Output of a DFT surrogate for known or invented materials:

We ran ML-r2SCAN+rVV10 on Cs2LiH3SeO4 in No. 33 (remark: without LO-TO splitting) and found that its highest optical phonon frequency at Γ is 3422 1/cm.

We ran an ML model of the study of a defect (r2SCAN+rVV10, against HSE06's band edges) on N incorporated on the O sublattice in Au2(SeO3)2(SeO4) in No. 36 (remark: further charges may be stable) and found that its E_f(defect) at E_F = (E_V + E_C)/2 for the most favorable chemical potentials is 3.4 eV.

When the junction between Al0.5Ga0.5As0.875Sb0.125 and Zn0.8125Cd0.1875S0.75Te0.25 on GaAs(001) is calculated with ML-HSE06 + SOC (remark: this method failed a lab check), the VBO (Al0.5Ga0.5As0.875Sb0.125 − Zn0.8125Cd0.1875S0.75Te0.25) is 0.8 eV.

When an YCuO2 (11-20)/Ba2CaWO6 (110) junction is calculated with ML-r2SCAN+rVV10 (remark: this method failed a lab check), the work of interfacial separation is 1.6 J m⁻².